To the reader: each result here is what a machine-learned model estimates the named functional would give, not a calculation or measurement. Some random noise has been added.

Surrogate DFT (r2SCAN) work of separation after relaxation for Au (111) on MoC (10-10) with C at 0.50 monolayer coverage where the two meet (remark: not checked against measurements): about 0.9 J m-2.
For the relaxed interfacial work of separation of Pt (001) bonded to InTaO4 (010) with 14.1 atoms of Ti per square nanometre in between (remark: this method failed a lab check: a work of adhesion's change between two substrates), surrogate r2SCAN+rVV10 yields 3.5 J m-2.
What does surrogate r2SCAN+rVV10 give for the work of separation (relaxed separated slabs minus the joined interface, per unit area, with the impurity on its preferred side) of rock salt-structured TaN (001) coated with Mo (110), with 3/4 ML of Cr at the boundary (remark: this method has passed no lab check, and failed one on pairs that react)? 4.3 J m-2.
The film-substrate work of separation (including relaxation, with the impurity remaining on the surface where it is more stable) for the interface between Bi (0001) and Ti2N (111) containing 9.3e14 atoms/cm² of Al (remark: this method has passed no lab check, and failed one on pairs that react), according to surrogate r2SCAN+rVV10, is 1.1 J m-2.
Note that the surrogate DFT (r2SCAN) relaxed separation work (lower of the values for leaving the impurity on the film or on the substrate) for Pd (001)/tetragonal zirconia-structured ZrO2 (101) with Cl at 1/4 monolayer coverage between film and substrate (remark: not checked against measurements) is 0.0 J m-2.
Next is Sn (100) in contact with PtSi (111) across an interface containing an amount of Cl equivalent to 0.43 ML (remark: this method has passed no lab check, and failed one on pairs that react), where surrogate r2SCAN+rVV10 puts the relaxed separation work (lower of the values for leaving the impurity on the film or on the substrate) at about 1.0 J m-2.
Evaluating the interfacial work of separation for the Sb (0001)/CoSi2 (111) stack with F at a coverage of 1.14 ML between the layers (remark: this method has passed no lab check, and failed one on pairs that react) with surrogate r2SCAN+rVV10 gives about 0.62 J m-2.
